## NbC on GaAs(110)
ML-r²SCAN results
interface energy E_int: 0.8 J/m^2

## Lu2Se2S [P63/mmc, no. 194], interstitial S
ML-r²SCAN with HSE06 band edges results
remark: further charges may be stable
(0/+1) charge transition level above the VBM: 0.1 eV

## BaGeTeO6 [P312], Cl on O's site, in the growth that favours it most
ML-r²SCAN with HSE06 band edges results
remark: further charges may be stable
ΔHf (EF = E_VBM + Eg/2): 1.5 eV

## Ag2VO2(TaO4) [P-1, no. 2], paired Ta-on-V and V-on-Ta antisites, charge: 0
ML-r²SCAN results
site-exchange energy for two neighboring atoms: 0.9 eV